| Crystal | Theory | Remark | Valence offset (film less substrate) [eV] |
|---|---|---|---|
| sulvanite-type Cu$_{3}$TaTe$_{4}$ (110) on a monoclinic LaNbO$_{4}$ (110) substrate | ML-r2SCAN+rVV10 with HSE06 band edges | - | 2.49 |
| trigonal SrMg$_{2}$N$_{2}$ (0001) on a TiO$_{2}$ (101) [P4$_{2}$/mnm] substrate | ML-r2SCAN+rVV10 with HSE06 band edges | - | 1.79 |
| cubic C (110) on a double perovskite Ca$_{3}$WO$_{6}$ (010) substrate | ML-r2SCAN+rVV10 with HSE06 band edges | - | 2.15 |
| Fm-3m CaTe(100) on C2/c SrAl4O7(100) | ML-r2SCAN+rVV10 with HSE06 band edges | - | 3.31 |
| tetragonal CuGaS$_{2}$ (101) on a rhombohedral Sb$_{2}$Te$_{3}$ (0001) substrate, coincidence cell 2 | ML-r2SCAN+rVV10 with HSE06 band edges | - | -0.59 |
| tetragonal CaHI (001) on a cubic HfO$_{2}$ (110) substrate, coincidence cell 2 | ML-r2SCAN+rVV10 with HSE06 band edges | - | -0.41 |
| hexagonal MoS$_{2}$ (0001) on an orthorhombic InPO$_{4}$ (001) substrate | ML-r2SCAN+rVV10 with HSE06 band edges | - | 0.49 |
| hexagonal WSe$_{2}$ (0001) on an antiferroelectric PbZrO$_{3}$ (011) substrate | ML-r2SCAN+rVV10 with HSE06 band edges | - | 1.39 |
| orthorhombic Rb$_{2}$Se$_{3}$ (010) on a cubic Pr$_{2}$O$_{3}$ (110) substrate | ML-r2SCAN+rVV10 with HSE06 band edges | 4f levels left out | 1.24 |
| tetragonal Bi$_{2}$O$_{2}$Te (112) on a tetragonal InGaSb$_{2}$ (112) [zincblende (110)] substrate | ML-r2SCAN+rVV10 with HSE06 band edges | - | -0.57 |
| P-4m2 InGaAs2(112) [zincblende (110)] on Pm-3m BaSnO3(110) | ML-r2SCAN+rVV10 with HSE06 band edges | - | 3.12 |
| orthorhombic RuSb$_{2}$ (010) on a monoclinic La$_{2}$Si$_{2}$O$_{7}$ (001) substrate | ML-r2SCAN+rVV10 with HSE06 band edges | - | 3.04 |
| P42/mnm MgTa2O6(101) on Pca21 HfO2(100) | ML-r2SCAN+rVV10 with HSE06 band edges | - | 0.46 |
| orthorhombic P$_{2}$O$_{5}$ (100) on a rhombohedral RbLaO$_{2}$ (10$\bar{1}$4) substrate | ML-r2SCAN+rVV10 with HSE06 band edges | - | -5.93 |
| P42/mnm SnO2(110) on F-43m InP(110) | ML-r2SCAN+rVV10 with HSE06 band edges | - | -2.36 |
| F-43m AlP(100) on R-3m NaErS2(10-14) | ML-r2SCAN+rVV10 with HSE06 band edges | 4f levels left out | 1.19 |